Surrogate-model predictions for materials that may not exist (not simulated directly).

Within ML-r²SCAN+rVV10, the P–Cu antisite pair in CuHP2O6 in #15 (charge: 0) is found to have an energy to exchange two nearby atoms of 5.2 eV.